ML estimates for real and hypothetical materials (not calculations):

Task: estimate the ML-r2SCAN result for TaCr2 in contact with SiGe(110).
Answer: interface energy per unit area 0.9 J m-2

Q: What does ML-r2SCAN+rVV10 give for NiFeNa2I3Br3 (P21/m, No. 11) (remark: without LO-TO splitting)?
A: The highest-frequency Γ mode without LO–TO splitting is 234 cm^-1.

Q: What does ML-r2SCAN+rVV10 give for HfO2(110) (Fm-3m)/YScO3(110) (Pnma) (remark: this method failed a lab check)?
A: The work of separation is 2.9 J m-2.

Task: estimate the ML-HSE06 with spin–orbit coupling result for AlAs0.125Sb0.875/Hg0.625Zn0.375S0.1875Se0.625Te0.1875 on AlSb(001) (remark: this method failed a lab check).
Answer: conduction band step from AlAs0.125Sb0.875 to Hg0.625Zn0.375S0.1875Se0.625Te0.1875 -1.4 eV

Task: estimate the ML-r2SCAN result for ordered W4.75Mo0.25Rh (Pmmm, No. 47).
Answer: shear modulus of elasticity 154 GPa

Q: What does ML-r2SCAN give for a dilute Zn impurity in Mn (I-43m, No. 217)?
A: The impurity solution energy relative to its pure element is -0.3 eV.

Task: estimate the ML-r2SCAN with HSE06's shift result for amorphous Hf41Zr38Y21 oxide (remark: a learned potential made the glass; this method failed a lab check).
Answer: predicted Tauc band gap 5.3 eV

Q: What does ML-r2SCAN+rVV10 give for the (110) surface of Ca5Ge2P6 (Pbam)?
A: The work function is 2.4 eV.